Estimated by a model fitted to DFT

HgIn(10-14) on a Nb(110) substrate
functional: ML-estimated r²SCAN+rVV10
work of separation: 2.44 J/m²

NbAs2(20-1) on a LaH2(110) substrate
functional: ML-estimated r²SCAN+rVV10
work of separation: 1.92 J/m²

YN(100) on a Sr3GeO(100) substrate
functional: ML-estimated r²SCAN+rVV10
work of separation: 0.56 J/m²

Mo2C(010) on a ThRh3(111) substrate
functional: ML-estimated r²SCAN+rVV10
work of separation: 4.34 J/m²

P4/nmm LaCuOS(101) on R-3m CaGa2As2(10-14)
functional: ML-estimated r²SCAN+rVV10
work of separation: 1.29 J/m²

P63/mmc VP(10-10) on Fm-3m TiC(100)
functional: ML-estimated r²SCAN+rVV10
work of separation: 2.59 J/m²

Cmcm ZrGe2(010) on Fm-3m NaCl(100)
functional: ML-estimated r²SCAN+rVV10
remark: this method failed a lab check: work of separation
work of separation: 0.88 J/m²

I4/mmm Y2BiO2(001) on Pnma CaTiO3(010)
functional: ML-estimated r²SCAN+rVV10
remark: this method failed a lab check: work of separation
work of separation: 2.93 J/m²

WC(10-10) on a Mo2B(211) substrate
functional: ML-estimated r²SCAN+rVV10
work of separation: 5.29 J/m²

P-421c Pd4S(001) on Fm-3m LiCl(100)
functional: ML-estimated r²SCAN+rVV10
remark: this method failed a lab check: work of separation
work of separation: 0.83 J/m²

DyH2(111) on a NaI(100) substrate
functional: ML-estimated r²SCAN+rVV10
remark: this method failed a lab check: work of separation
work of separation: 0.31 J/m²

LaZn(110) on a CaPtO3(110) substrate
functional: ML-estimated r²SCAN+rVV10
remark: this method failed a lab check: work of separation
work of separation: 4.86 J/m²

Sr(10-10) on a Pd(110) substrate
functional: ML-estimated r²SCAN+rVV10
work of separation: 3.43 J/m²

hexagonal Co(0001) on a RuGa2(111) substrate
functional: ML-estimated r²SCAN+rVV10
remark: this method failed a lab check: work of separation
work of separation: 2.79 J/m²

RbHoSe2(10-11) on a Ba2NF(10-14) substrate
functional: ML-estimated r²SCAN+rVV10
work of separation: 0.53 J/m²

Pm-3m HoMg(100) on Fm-3m ScSe(100)
functional: ML-estimated r²SCAN+rVV10
work of separation: 1.75 J/m²

HfRu(111) on a Rb2HgO2(101) substrate
functional: ML-estimated r²SCAN+rVV10
remark: this method failed a lab check: work of separation
work of separation: 2.04 J/m²

SrPd2(100) on a Li3As(0001) substrate
functional: ML-estimated r²SCAN+rVV10
remark: this method failed a lab check: work of separation
work of separation: 1.21 J/m²

Ni3Sn4(001) on a TiTe2(0001) substrate
functional: ML-estimated r²SCAN+rVV10
work of separation: 0.79 J/m²

Ta3S2(010) on an Ag2BaSnSe4(010) substrate
functional: ML-estimated r²SCAN+rVV10
remark: this method failed a lab check: work of separation
work of separation: 0.27 J/m²

ScNi2(100) on a Mo3Si(100) substrate
functional: ML-estimated r²SCAN+rVV10
work of separation: 5.08 J/m²

HfW2(111) on a NiMnSb(111) substrate
functional: ML-estimated r²SCAN+rVV10
work of separation: 4.22 J/m²

CoAl(110) on a NiSi(001) substrate
functional: ML-estimated r²SCAN+rVV10
work of separation: 3.57 J/m²

MoSi2(001) on an AuBr(001) substrate
functional: ML-estimated r²SCAN+rVV10
remark: this method failed a lab check: work of separation
work of separation: 0.53 J/m²

Pt2Si3(10-10) on a ZnAl2Te4(100) substrate
functional: ML-estimated r²SCAN+rVV10
remark: this method failed a lab check: work of separation
work of separation: 0.49 J/m²

TaB(010) on a Fe3O4(110) substrate
functional: ML-estimated r²SCAN+rVV10
work of separation: 3.84 J/m²

Im-3m Ta(110) on Pnma SrHfO3(010)
functional: ML-estimated r²SCAN+rVV10
remark: this method failed a lab check: work of separation
work of separation: 1.84 J/m²

I4/mcm Hf2Si(001) on P4/nmm Ta2Se(001)
functional: ML-estimated r²SCAN+rVV10
work of separation: 2.05 J/m²

Fm-3m InTe(111) on P-3m1 Ba5Nb4O15(0001)
functional: ML-estimated r²SCAN+rVV10
remark: this method failed a lab check: work of separation
work of separation: 0.38 J/m²

P4mm PbTiO3(100) on Fm-3m CeO2(110)
functional: ML-estimated r²SCAN+rVV10
work of separation: 1.84 J/m²

Fd-3m LaRu2(111) on P63/mmc Cd(10-10)
functional: ML-estimated r²SCAN+rVV10
work of separation: 2.27 J/m²

Na(110) on a Co2MnSi(110) substrate
functional: ML-estimated r²SCAN+rVV10
work of separation: 1.41 J/m²